Estimates, from a fitted model

# ML-estimated shear modulus [GPa]; ML-estimated melting point [kelvin]; ML-estimated θ_D [K]; ML-estimated linear coefficient of thermal expansion [10⁻⁶/K]
sodium zirconium bromide (Na₂ZrBr₆): 6.8 829 150 33
FeC2: 125 1649 750 7.4
Co3Ga4: 73 1209 410 13
lithium holmium hydride (LiHoH₄): 46.4 1103 480 19
Nb-Ta compound Nb₂Ta: 46.0 2780 260 7.1
Zr₃SiC₂: 123 2744 600 7.8
Yb₆SiAlC₄: 46.5 1718 270 11
MnBe13: 127 1660 1000 11
MoN₂O₇: 11.0 474 250 30
H₂O₂Sr: 19.6 1016 340 14
calcium strontium antimonide (Ca₄.₉₅Sr₀.₀₅Sb₃): 24.9 1683 250 18
Mg2PbC10Cl2O10: 13.2 860 290 12
Lu-Pt compound LuPt₂ (P6₃/mmc): 77 2444 250 10
Ho₂.₉₇La₀.₀₃Mg₀.₅SiS₇: 34.6 1593 310 11
P63/mmc Hf2RuC: 90 2421 330 6.8
calcium aluminum indium oxide (CaAl₂In₂O₇): 49.6 1985 460 6.4